Surrogate-model predictions

orthorhombic YSi (111)/hexagonal PtSn (10-10) interface by ML-estimated r2SCAN+rVV10 → work of separation per unit area 1.7 J/m²
rock-salt ErAs (100)/tetragonal CuAl₂ (101) interface by ML-estimated r2SCAN+rVV10 → work of separation per unit area 1.4 J/m²
trigonal CaMg₂Bi₂ (0001)/rhombohedral UO₂F₂ (0001) interface by ML-estimated r2SCAN+rVV10 → work of separation per unit area 0.8 J/m²
Pm-3m CoGa(110) on Fm-3m Ag(111) by ML-estimated r2SCAN+rVV10 → work of separation per unit area 2.4 J/m²
Pm-3m ScPt(110) on P4/mmm PdHg(111) by ML-estimated r2SCAN+rVV10 → work of separation per unit area 2.7 J/m²
tetragonal Nb₄O₅ (201)/C40 TaGe₂ (0001) interface by ML-estimated r2SCAN+rVV10 → work of separation per unit area 1.9 J/m²
trigonal CaO₂H₂ (0001)/zircon-type YVO₄ (100) interface by ML-estimated r2SCAN+rVV10 → work of separation per unit area 0.4 J/m²
corundum-structured In₂O₃ (01−12)/Cd (0001) interface by ML-estimated r2SCAN+rVV10 (remark: this method failed a lab check: a work of adhesion's change between two substrates) → interface separation energy 1 J/m²
Pm-3m PdCu3(110) on Cmcm ScGe(111) by ML-estimated r2SCAN+rVV10 → work of separation per unit area 2.8 J/m²
Pnma PtSi(101) on Cmcm TaB(010) by ML-estimated r2SCAN+rVV10 → work of separation per unit area 4.6 J/m²
hexagonal ZnO (11-20)/β-NaN₃ (01-12) interface by ML-estimated r2SCAN+rVV10 → work of separation per unit area 0.6 J/m²
hexagonal Ru (0001)/hexagonal Pd₂Si (10-10) interface by ML-estimated r2SCAN+rVV10 → work of separation per unit area 4 J/m²
bcc Nb (110)/rhombohedral BiFeO₃ (11-20) interface by ML-estimated r2SCAN+rVV10 (remark: this method failed a lab check: work of separation) → work of separation per unit area 3.9 J/m²
Pnma HfSi(210) on P-31m CaSb2O6(10-12) by ML-estimated r2SCAN+rVV10 (remark: this method failed a lab check: work of separation) → work of separation per unit area 2.6 J/m²
cubic LiCl (100)/anti-Ruddlesden–Popper Ca₄Bi₂O (001) interface by ML-estimated r2SCAN+rVV10 → work of separation per unit area 0.3 J/m²
Rh(111) on Ta2C(0001) (anti-CdI2 structure) by ML-estimated r2SCAN+rVV10 (remark: this method has passed no lab check, and failed one on pairs that react) → interface separation energy 6.4 J/m²
ε-Cu₁₅Si₄ (110)/cubic V₃Si (110) interface by ML-estimated r2SCAN+rVV10 → work of separation per unit area 4.7 J/m²
hexagonal Pt₂Ge (10-11)/tetragonal Sn (100) interface by ML-estimated r2SCAN+rVV10 → work of separation per unit area 2.4 J/m²
Pnma NiGe(001) on Im-3m Cr(100) by ML-estimated r2SCAN+rVV10 → work of separation per unit area 3.3 J/m²
WC-type ZrTe (10-10)/bcc W (111) interface by ML-estimated r2SCAN+rVV10 → work of separation per unit area 2.1 J/m²
hexagonal Hf (10-11)/cubic HfRu (100) interface by ML-estimated r2SCAN+rVV10 → work of separation per unit area 5.7 J/m²
cubic Sr₃SnO (100)/sulvanite-type Cu₃TaTe₄ (100) interface by ML-estimated r2SCAN+rVV10 (remark: this method failed a lab check: work of separation) → work of separation per unit area 1.2 J/m²
Fddd InOF(101) on Pnma LaYO3(001) by ML-estimated r2SCAN+rVV10 → work of separation per unit area 2 J/m²
P21/c Ba2Bi2O5(100) on I-42d CuPN2(110) by ML-estimated r2SCAN+rVV10 → work of separation per unit area 1.7 J/m²
hexagonal Ti (10-10)/trigonal Ag₂F (10-10) interface by ML-estimated r2SCAN+rVV10 → work of separation per unit area 3.9 J/m²
R-3m As(0001) on C2/m Sr2Ru3O10(100) by ML-estimated r2SCAN+rVV10 → work of separation per unit area 0.4 J/m²
orthorhombic NiSi (001)/bcc Mo (100) interface by ML-estimated r2SCAN+rVV10 → work of separation per unit area 4.8 J/m²
Im-3m W(110) on P4/nmm LaCuOSe(102) by ML-estimated r2SCAN+rVV10 (remark: this method failed a lab check: work of separation) → work of separation per unit area 1.7 J/m²
hexagonal NdGa₂ (0001)/δ-NbN (100) interface by ML-estimated r2SCAN+rVV10 → work of separation per unit area 2 J/m²
tetragonal Ba₄Sb₂O (101)/hexagonal ZnO (10-10) interface by ML-estimated r2SCAN+rVV10 → work of separation per unit area 1.3 J/m²
orthorhombic K₂S₃ (100)/cubic C (110) interface by ML-estimated r2SCAN+rVV10 → work of separation per unit area 1.2 J/m²
Ta-terminated Ta₂N (0001)/Ru (0001) interface by ML-estimated r2SCAN+rVV10 (remark: this method has passed no lab check, and failed one on pairs that react) → interface separation energy 6 J/m²